ML-r²SCAN+rVV10 shifted to the HSE06 gap predicts that Cs$_2$(OH)Br (P2$_1$/m, No. 11) has a theoretical maximum power conversion efficiency of a 0.5 μm thick solar cell from direct absorption of 0.0 %.